formula; symmetry; theory; static εr
AlSiPS; P3m1; ML-r2SCAN+rVV10 and HSE06; 8.0
PdGe2F12; Cmc21, no. 36; ML-r2SCAN and r2SCAN+rVV10; 5.24
Ca4Cr3O10; I4/mmm, no. 139; ML-r2SCAN+U and HSE06; 40.2
CaVO3; C2/c, no. 15; ML-r2SCAN, with HSE06's ε∞; 54.6
Sr3Co3Sn2SbO14; P321, no. 150; ML-r2SCAN; 14.8
C2H6OS; P21/c, no. 14; ML-r2SCAN; 3.72
ZnF2; P42/nmc; ML-r2SCAN and r2SCAN+rVV10; 8.1
lutetium orthoaluminate (LuAlO3); P63cm, no. 185; ML-PBE0; 11.0
Ca4GeP4; P42/nmc, no. 137; ML-r2SCAN; 16.1
Fr4Mg3F10; Cmce, no. 64; ML-r2SCAN; 8.0
AlTa(SbO4)2(SO4); I41/a, no. 88; ML-r2SCAN; 13.6
Cs3HfTa2ClO8; Pbca, no. 61; ML-r2SCAN and r2SCAN+rVV10; 11.5